Read every value below as a machine-learned estimate of what the stated method would give, not as a calculation or measurement. Some random noise has been added.

Q: What is the ML-predicted r2SCAN+rVV10 relaxed adhesion energy (work per area to split the interface, minimized over which surface keeps the impurity) for Zr-ended aluminium diboride-type ZrB2(0001) covered first with Cl at 11.5 atoms per nm² and then with Pd(111) (remark: this method has passed no lab check, and failed one on pairs that react)? A: 0.7 J/m2.
For the work of separation after relaxation for Pd(111) on tetragonal zirconia-type HfO2(101) with 0.86 ML of S where the two meet (remark: not checked against measurements), the ML-predicted r2SCAN value is about 0.0 J/m².
At the ML-predicted r2SCAN level, the interfacial work of separation for the Nb(110)/ilmenite-type MgTiO3(10-14) junction incorporating H at 10.7 atoms per nm² (remark: not checked against measurements) is 1.10 J/m².
For SnO2(101) (rutile structure) covered first with O at an areal density of 10.4 nm^-2 and then with Pd(001) (remark: this method failed a lab check: a work of adhesion's change between two substrates), the work of separation after relaxation expected from ML-predicted r2SCAN+rVV10 is 1.6 J/m2.
For reference, the ML-predicted r2SCAN+rVV10 impurity-modified work of separation for an interface holding 5.8 atoms/nm² of F between Rh(111) and Si3N4(0001) (α-silicon nitride structure) (remark: this method failed its lab check) is about 0.5 J/m2.
System: a layer of W(110) on a substrate of Hf-ended SrHfO3(101) (orthorhombic perovskite structure) with Cl impurities at 1.2e15 cm⁻² sandwiched between them (remark: this method failed a lab check: a work of adhesion's change between two substrates); functional: ML-predicted r2SCAN+rVV10; interfacial work of separation: about 0.60 J/m2.
In ML-predicted r2SCAN, the work of separation (relaxed separated slabs minus the joined interface, per unit area, with the impurity on its preferred side) associated with the interface between Ru(0001) and MgGa2O4(001) (spinel structure) containing F at 1/4 monolayer coverage (remark: not checked against measurements) is about 0.4 J/m².
When CuAu(101) bonded to HfO2(101) (tetragonal zirconia structure) with 1.0e15 S atoms per square centimetre in between (remark: this method failed a lab check: a work of adhesion's change between two substrates) is treated with ML-predicted r2SCAN+rVV10, the work of separation after relaxation is 0.47 J/m2.
The value we adopt for the ML-predicted r2SCAN relaxed work of separation (impurity left on the energetically preferred surface) of Rh(111) on SrHfO3(001) (orthorhombic perovskite structure) with S at an areal density of 11.7 nm^-2 between them (remark: not checked against measurements) is 0.18 J/m².
The value we adopt for the ML-predicted r2SCAN+rVV10 work of separation (relaxed, with the impurity staying on whichever surface gives the lower energy) of Cr(110) deposited over an amount of F equivalent to 1/2 ML on rock salt-type TaN(001) (remark: this method has passed no lab check, and failed one on pairs that react) is 1.1 J/m².
The ML-predicted r2SCAN relaxed separation energy per unit area for Ni(001) on Y2SiO5(-111) (X2 oxyorthosilicate structure) with 0.38 ML of S trapped beneath the film (remark: not checked against measurements) is about 0.2 J/m².
Evaluating the relaxed film-substrate work of separation for YTaO4(010) (M′-fergusonite structure) covered first with S at 0.43 monolayer coverage and then with Ta(110) (remark: not checked against measurements) with ML-predicted r2SCAN gives 0.2 J/m2.
This section concerns Nb(110) on delafossite-type PtCoO2(01-12) with a sheet density of 9.4e14 O atoms per cm² between them (remark: not checked against measurements), whose relaxed separation work in ML-predicted r2SCAN is 1.6 J/m2.
In this work, the work of adhesion (energy per area to part the interface into relaxed surfaces, leaving the impurity where the energy is lower) for an interface holding 1/2 ML of H between Cu(001) and rutile-type MgF2(110) (remark: not checked against measurements) at the ML-predicted r2SCAN level is 0.5 J/m².
Estimated relaxed separation work for the Zn(0001)-on-LaScO3(100) (orthorhombic perovskite structure) interface carrying 8.0 atoms of H per square nanometre (remark: this method failed a lab check: a work of adhesion's change between two substrates) (ML-predicted r2SCAN+rVV10): 0.74 J/m2.
We report the ML-predicted r2SCAN+rVV10 impurity-modified work of separation for Nb(110) bonded to anti-CdI2-type Ta2C(0001) with 6.6 atoms/nm² of Cr in between (remark: this method has passed no lab check, and failed one on pairs that react) as 4.5 J/m².
Here the relaxed separation work for the CuPd(110)/Sr-ended cubic perovskite-type SrVO3(001) stack with 5.5e14 atoms/cm² of S between the layers (remark: this method has passed no lab check, and failed one on pairs that react) is given by ML-predicted r2SCAN+rVV10 as 1.2 J/m².
